## Ag2SiSeTe2 [Cmc21]
ML-GW (G0W0 from r2SCAN) results
predicted direct gap Eg,dir with spin-orbit coupling included: 1.28 eV

## CeNpTl4Br12 [Pmma]
ML-HSE results
predicted direct gap Eg,dir with spin-orbit coupling included: 1.59 eV

## Rb2Fe2BiSb [P3m1]
ML-r2SCAN+rVV10 results
predicted direct gap Eg,dir with spin-orbit coupling included: 0.42 eV

## ZrSnGe2Se6S2 [P2_1/c]
ML-r2SCAN+rVV10 results
predicted direct gap Eg,dir with spin-orbit coupling included: 0.97 eV

## Zr7SnO16 [P1]
ML-HSE results
predicted direct gap Eg,dir with spin-orbit coupling included: 5.40 eV

## Mg7SiTeSe8 [P3_112]
ML-r2SCAN+rVV10 results
predicted direct gap Eg,dir with spin-orbit coupling included: 1.89 eV

## BiMgSe2Br [C2/m]
ML-r²SCAN results
predicted direct gap Eg,dir with spin-orbit coupling included: 1.75 eV

## CuSnSiP3 [Cm]
ML-HSE results
predicted direct gap Eg,dir with spin-orbit coupling included: 0.59 eV